Moreover, LaRu4Lu12 (Im-3) has an ML-estimated lattice constant a of 13.87 Å.

Moreover, DyAl4Re2Si6 (P6/mmm) has an ML-estimated lattice constant a of 4.354 Å.

Moreover, Na3ErSi2O7 (P63/mcm) has an ML-estimated lattice constant a of 9.36 Å.

Moreover, rhombohedral AgScS$_2$ (#166) has an ML-estimated lattice constant a of 3.804 Å.

Moreover, tetragonal Mn$_{0.98}$Cu$_{2.05}$Sn$_{0.99}$Te$_{0.05}$Se$_{3.95}$ (#121) has an ML-estimated lattice constant a of 5.771 Å.